Estimates for ideal, clean interfaces

surrogate r²SCAN+rVV10 predicts that Mg(0001)/anti-CdI2-type Ta₂C(01−11) (remark: this method has passed no lab check, and failed one on pairs that react) has an interfacial work of separation of 2.5 J/m^2.